Values estimated by a neural network for known or invented materials.

Task: estimate the ML-r2SCAN result for the RhGe/Si (110) contact.
Answer: interfacial energy 0.17 J/m2

Q: What does ML-HSE06 give for a Te_{F} center in rhombohedral As1 F6 K1 [R-3m, No. 166] (remark: further charges may be stable)?
A: The (0/+) CTL above the VBM is 3.82 eV.

Q: What does ML-r2SCAN+rVV10 give for glassy bismuth germanium zirconium phosphorus oxide (Bi0.5Ge0.35Zr0.08P0.07O1.785) (remark: a learned potential made the glass)?
A: The mass per unit volume is 6.63 g/cc.

Q: What does ML-r2SCAN+rVV10 with HSE06 band edges give for Pnma PtSi (101) on a F-43m ScPtSb (110) substrate, fit 2 (remark: this method failed a lab check)?
A: The Φ_Bn is 0.84 eV.

Q: What does ML-r2SCAN give for Ti3Ir on 4H-SiC(0001)?
A: The interfacial energy is 0.79 J/m2.

Task: estimate the ML-r2SCAN result for triclinic ordered Hf0.5Zr0.5Cd2SnSb4 [P1, No. 1].
Answer: E_form -0.17 eV/atom

Task: estimate the ML-HSE06 result for Br on Se's site in TiSe3 [P21/m] (remark: further charges may be stable).
Answer: (0/+) CTL above the VBM 0.66 eV

Task: estimate the ML-HSE06 result for tetragonal Cr1 Fe1 Na3 O12 V3 [P4mm, No. 99].
Answer: estimated bandgap energy 3.12 eV

Task: estimate the ML-r2SCAN+rVV10 with HSE06 band edges result for Pm-3m KMnF3(111) on Cmcm InPO4(112).
Answer: valence band offset (KMnF3 relative to InPO4) 1.34 eV

Task: estimate the ML-r2SCAN result for a single Ni ↔ In site swap in monoclinic In4 Ni3 [C2/m, No. 12] (charge: 0).
Answer: energy cost of swapping two nearby atoms 1.78 eV

Task: estimate the ML-r2SCAN with HSE06 band edges result for a Sb_{Te} center in monoclinic O6 Si1 Te2 [P21/c, No. 14] (under the most favorable growth conditions for the defect) (remark: further charges may be stable).
Answer: defect formation energy at mid-gap 0.91 eV

Task: estimate the ML-r2SCAN result for the (100) orthorhombic Ca1 O10 V4 surface [Aem2, No. 39].
Answer: surface energy per unit area 0.51 J/m2

Q: What does ML-r2SCAN+rVV10 give for a dilute B_{As} center in orthorhombic As [Cmce, No. 64]?
A: The heat of solution with respect to the pure elemental solute is 1.34 eV.

Q: What does ML-r2SCAN+U give for Ba3FeScO6 [R-3c]?
A: The effective mass of electrons is 14.7 m_0.

Task: estimate the ML-r2SCAN with HSE06's shift result for amorphous In17Ge31Se52 (remark: a learned potential made the glass; this method failed a lab check).
Answer: estimated E_g (Tauc) 0.77 eV

Q: What does ML-r2SCAN give for glassy TiSiLaON (23.3 at.% Ti, 8.6 at.% Si, 5.6 at.% La, 42.4 at.% O and 20 at.% N) (remark: a learned potential made the glass)?
A: The static relative permittivity ε_r is 23.8.

Q: What does ML-r2SCAN give for an amorphous SiO2/HfO2 gate stack with 10.9×10¹⁴ cations/cm² in its AlO_x dipole layer (remark: a learned potential made the glass; this method failed a lab check; the HfO2 is largely crystalline)?
A: The threshold-voltage change (ΔV_TH) is 0.200 V.

Task: estimate the ML-r2SCAN+rVV10 result for trigonal Hf3 Nb1 Zn8 [P3m1, No. 156].
Answer: shear modulus 82 GPa

Q: What does ML-r2SCAN, quasi-harmonic to first order give for orthorhombic Cu5 Ga1 Pt1 Re1 Tb1 [Cmcm, No. 63]?
A: The r²SCAN orientation-averaged coefficient of linear thermal expansion at 300 K is 12.0 ×10⁻⁶ K⁻¹.

Q: What does ML-r2SCAN+rVV10 give for monoclinic O5 Zn4 [C2/m, No. 12]?
A: The estimated bandgap energy is 0.83 eV.

Task: estimate the ML-r2SCAN result for I-doped Al at 650 K.
Answer: grain-boundary segregation free energy ΔG_seg -1.78 eV

Task: estimate the ML-r2SCAN+rVV10 result for orthorhombic Ca8 Pd2 Rh3 [Cmmm, No. 65].
Answer: estimated bandgap energy 0.00 eV

Q: What does ML-r2SCAN+rVV10 give for triclinic C16H14N4O3Se [P-1, No. 2]?
A: The effective mass of electrons is 7.1 m_0.

Q: What does ML-r2SCAN+rVV10 with HSE06 band edges give for a Ga_{Sr} center in trigonal Bi2 Mg2 Sr1 [P-3m1, No. 164] (under the most favorable growth conditions for the defect) (remark: further charges may be stable)?
A: The defect formation energy at mid-gap is 1.20 eV.

Q: What does ML-HSE06 + spin-orbit coupling give for the AlAs0.5P0.5–Cd0.3125Mg0.6875Se heterointerface grown on GaAs(001) (remark: this method failed a lab check)?
A: The conduction band offset (Cd0.3125Mg0.6875Se relative to AlAs0.5P0.5) is -0.01 eV.

Q: What does ML-r2SCAN+rVV10 give for cubic Al1 Ba1 H6 Rb1 [F-43m, No. 216]?
A: The shear modulus is 20.1 GPa.

Task: estimate the ML model of a dielectric-dependent hybrid + spin-orbit coupling result for the Ba0.5Sr0.5HfO3–Sr0.5Ca0.5Sn0.25Ti0.75O3 heterointerface grown on LaScO3(001) (remark: this method failed a lab check).
Answer: valence band offset (Ba0.5Sr0.5HfO3 relative to Sr0.5Ca0.5Sn0.25Ti0.75O3) -0.50 eV

Q: What does ML-r2SCAN give for cubic Al2 Cu1 Pt1 [Fm-3m, No. 225]?
A: The plasma energy ħω_p is 7.40 eV.

Q: What does ML-r2SCAN give for MgIn2Sn [Amm2]?
A: The estimated bandgap energy is 0.00 eV.

Q: What does ML-r2SCAN+rVV10 with HSE06 band edges give for I-42d CdSnP2 (101) on a P63mc GaN (11-20) substrate?
A: The valence band offset (CdSnP2 relative to GaN) is 1.29 eV.

Task: estimate the ML-r2SCAN result for the Mg2Au/CdTe (001) contact.
Answer: interfacial energy 0.11 J/m2

Q: What does ML-r2SCAN+rVV10 give for glassy Si-Zr-P-O (cation ratio Si:Zr:P = 81:17:2) (remark: a learned potential made the glass)?
A: The elastic modulus is 66 GPa.